Q: What does ML-r²SCAN+rVV10 with HSE06 band edges give for RbLaS₂(101̄4) (R3̄m) deposited on chromium(II,III) oxide (100) (Fd3̄m)?
A: The barrier height for holes going from RbLaS₂ to Cr₃O₄ is -0.30 eV.

Task: estimate the ML-r²SCAN+rVV10 with HSE06 band edges result for F-43m SiC(111)B on F-43m BeS(110).
Answer: barrier height for holes going from SiC to BeS 0.37 eV

Q: What does ML-r²SCAN+rVV10 with HSE06 band edges give for P21/c HfO2(11-1) on R-3m KErS2(0001), fit 2 (remark: 4f levels left out)?
A: The barrier height for holes going from HfO₂ to KErS₂ is -4.96 eV.

Task: estimate the ML-r²SCAN+rVV10 with HSE06 band edges result for gallium oxide (011̄2) (R3̄c) deposited on antimony telluride (0001) (R3̄m).
Answer: barrier height for holes going from Ga₂O₃ to Sb₂Te₃ -2.81 eV

Task: estimate the ML-r²SCAN+rVV10 with HSE06 band edges result for I4/mmm RbAgO(110) on Pm-3m SrTiO3(100), fit 2.
Answer: barrier height for holes going from RbAgO to SrTiO₃ -0.01 eV

Task: estimate the ML-r²SCAN+rVV10 with HSE06 band edges result for HgCdTe₂(100) (P4̄m2) [zincblende (110)] deposited on indium niobate (111̄) (P2/c).
Answer: barrier height for holes going from HgCdTe₂ to InNbO₄ 2.92 eV

Q: What does ML-r²SCAN+rVV10 with HSE06 band edges give for P-4m2 Si3Ge(110) [diamond structure (100)] on Pm-3m SrTiO3(100)?
A: The barrier height for holes going from Si₃Ge to SrTiO₃ is 2.75 eV.

Task: estimate the ML-r²SCAN+rVV10 with HSE06 band edges result for tin monosulfide (100) (Pnma) deposited on germanium(110) (Fd3̄m).
Answer: barrier height for holes going from SnS to Ge -0.77 eV

Task: estimate the ML-r²SCAN+rVV10 with HSE06 band edges result for calcium pyrovanadate (001) (P1̄) deposited on gallium nitride (112̄0) (P6₃mc).
Answer: barrier height for holes going from Ca₂V₂O₇ to GaN -1.81 eV

Q: What does ML-r²SCAN+rVV10 with HSE06 band edges give for sodium chloride (110) (Fm3̄m) deposited on strontium metaantimonate (101̄1) (P3̄1m)?
A: The barrier height for holes going from NaCl to SrSb₂O₆ is 0.36 eV.

Task: estimate the ML-r²SCAN+rVV10 with HSE06 band edges result for strontium oxide (100) (Fm3̄m) deposited on In₄Sn₃O₁₂(011̄) (P1̄).
Answer: barrier height for holes going from SrO to In₄Sn₃O₁₂ 1.22 eV

Q: What does ML-r²SCAN+rVV10 with HSE06 band edges give for hafnium trisulfide (001) (P2₁/m) deposited on barium hydride chloride (001) (P4/nmm)?
A: The barrier height for holes going from HfS₃ to BaHCl is -0.34 eV.

Q: What does ML-r²SCAN+rVV10 with HSE06 band edges give for Pmn21 Cu2CdSiS4(110) on 4H SiC(10-10)?
A: The barrier height for holes going from Cu₂CdSiS₄ to SiC is 0.50 eV.

Task: estimate the ML-r²SCAN+rVV10 with HSE06 band edges result for NaMgAs(001) (P4/nmm) deposited on copper cadmium tin sulfide (001) (I4̄2m).
Answer: barrier height for holes going from NaMgAs to Cu₂CdSnS₄ 0.52 eV

Task: estimate the ML-r²SCAN+rVV10 with HSE06 band edges result for indium monoselenide (0001) (R3m) deposited on disilicon dinitride oxide (110) (Cmc2₁).
Answer: barrier height for holes going from InSe to Si₂N₂O 1.14 eV

Q: What does ML-r²SCAN+rVV10 with HSE06 band edges give for copper aluminum ditelluride (110) (I4̄2d) deposited on molybdenum ditelluride (0001) (P6₃/mmc)?
A: The barrier height for holes going from CuAlTe₂ to MoTe₂ is -0.12 eV.

Task: estimate the ML-r²SCAN+rVV10 with HSE06 band edges result for CaO₂H₂(0001) (P3̄m1) deposited on chromium nitride (100) (Fm3̄m).
Answer: barrier height for holes going from CaO₂H₂ to CrN -3.22 eV

Q: What does ML-r²SCAN+rVV10 with HSE06 band edges give for LaOS(111) (Cmce) deposited on cadmium cyanamide (011̄2) (R3̄m)?
A: The barrier height for holes going from LaOS to CdCN₂ is 1.03 eV.

Task: estimate the ML-r²SCAN+rVV10 with HSE06 band edges result for zinc oxide (112̄0) (P6₃mc) deposited on BiGaO₃(010) (Pcca), fit 2.
Answer: barrier height for holes going from ZnO to BiGaO₃ -0.03 eV

Q: What does ML-r²SCAN+rVV10 with HSE06 band edges give for zinc silicon nitride (010) (Pna2₁) deposited on titanium nickel tin (110) (F4̄3m)?
A: The barrier height for holes going from ZnSiN₂ to TiNiSn is -2.08 eV.

Q: What does ML-r²SCAN+rVV10 with HSE06 band edges give for AlInN₂(100) (Pmc2₁) [wurtzite (11-20)] deposited on lithium zinc phosphide (110) (F4̄3m)?
A: The barrier height for holes going from AlInN₂ to LiZnP is -1.32 eV.

Q: What does ML-r²SCAN+rVV10 with HSE06 band edges give for strontium oxide (100) (Fm3̄m) deposited on silver sulfate (001) (Fddd)?
A: The barrier height for holes going from SrO to Ag₂SO₄ is 0.39 eV.

Q: What does ML-r²SCAN+rVV10 with HSE06 band edges give for strontium molybdate (001) (I4₁/a) deposited on barium triselenide (001) (P4̄2₁m)?
A: The barrier height for holes going from SrMoO₄ to BaSe₃ is -2.23 eV.

Task: estimate the ML-r²SCAN+rVV10 with HSE06 band edges result for dicalcium silicate (100) (Pnma) deposited on zirconia(100) (Pca2₁), fit 2.
Answer: barrier height for holes going from Ca₂SiO₄ to ZrO₂ 0.64 eV